ML estimates for materials that may not exist:

We ran ML-r²SCAN+rVV10 on a film of Dy (10-10) on cubic HfO2 (111) (remark: this method failed a lab check) and found that its W_sep is 1.7 J/m^2. When a film of BaPd (010) on ScGe2 (010) is calculated with ML-r²SCAN+rVV10 (remark: this method failed a lab check), the W_sep is 1.8 J/m^2. When a film of Hf (0001) on FeSe2 (001) is calculated with ML-r²SCAN+rVV10 (remark: this method failed a lab check), the W_sep is 3.4 J/m^2. We ran ML-r²SCAN+rVV10 on a film of BP (110) on BAs (110) (remark: this method failed a lab check) and found that its W_sep is 2.1 J/m^2. We ran ML-r²SCAN+rVV10 on a film of Ti2O (01-11) on Ni2Si (101) (remark: this method failed a lab check) and found that its W_sep is 3.7 J/m^2. When a film of MgSiAs2 (110) on BaMg2P2 (10-11) is calculated with ML-r²SCAN+rVV10 (remark: this method failed a lab check), the W_sep is 0.7 J/m^2. We ran ML-r²SCAN+rVV10 on a film of Fe3C (010) on Ba3As2O8 (0001) (remark: this method failed a lab check) and found that its W_sep is 0.8 J/m^2. When P63/mmc V2AlC(0001) on P6/mmm MgB2(0001), fit 2 is calculated with ML-r²SCAN+rVV10 (remark: this method failed a lab check), the W_sep is 6.8 J/m^2. When a film of Sb2Te (0001) on rhombohedral Al2O3 (0001) is calculated with ML-r²SCAN+rVV10 (remark: this method failed a lab check), the W_sep is 0.5 J/m^2. We ran ML-r²SCAN+rVV10 on a film of Ni3Se2 (10-11) on rhombohedral LaAlO3 (10-14) (remark: this method failed a lab check) and found that its W_sep is 0.8 J/m^2. When a film of triclinic HfZrO4 (001) [baddeleyite (001)] on BaPdS2 (110) is calculated with ML-r²SCAN+rVV10 (remark: this method failed a lab check), the W_sep is 0.7 J/m^2. When Fm-3m Rh(100) on R-3m BaSiF6(11-20) is calculated with ML-r²SCAN+rVV10 (remark: this method failed a lab check), the W_sep is 0.5 J/m^2.